Surrogate-model predictions (not first-principles results):

Formula; Space group; Case; Theory; Remark; Result
Zn₄ZrTi₃Si₄O₂₀; P1̄; (011) face; ML-r²SCAN; -; ionization energy 7.45 eV
C₁₂H₁₅ClO₃S; C2; (120) face, from the bulk band edges; ML-r²SCAN; -; ionization energy 5.83 eV
Cu(001) on WB(112) (α-MoB structure); -; -; ML-r²SCAN+rVV10; this method failed a lab check; ideal work of separation (W_sep) 3.58 J/m²
Sc₂N; P3̄m1; (011̄3) face; ML-r²SCAN; -; vacuum work function 3.01 eV
Fr4Ba3Li3Y3O13; Cmcm; -; ML-HSE06; -; high-frequency dielectric constant ε∞ 3.51
In; I4/mmm; dilute solid solution of gold; ML-r²SCAN; -; solution energy referenced to the solute's elemental chemical potential 0.04 eV
amorphous Mg₀.₄₃Si₀.₄₁B₀.₁₆O₁.₃₈N₀.₀₇; -; -; ML-r²SCAN+rVV10; a learned potential made the glass; Young's modulus 90 GPa
Be2ZnCd6As6; P42/nmc; temperature: 300; ML-r²SCAN+rVV10; -; r2SCAN-BTE orientationally averaged lattice thermal conductivity at room temperature in the isotopically pure limit 0.94 W/mK
interface between Mg₂Er and c-BN(001); -; -; ML-r²SCAN with HSE06 band edges; "this method failed a lab check; 4f levels left out"; ΦBn 3.18 eV
Ca₂(CN₂)Cl₂; C2/m; -; ML-r²SCANh; -; predicted electronic band gap 5.66 eV
interface between Pt₂Ga₃ and α-Ga₂O₃(0001); -; -; ML-r²SCAN with HSE06 band edges; this method failed a lab check; ΦBn 1.14 eV
Fr₂NaLuBr₆; Fm3̄m; -; ML-r²SCAN+rVV10; -; enthalpy of formation -2.08 eV/atom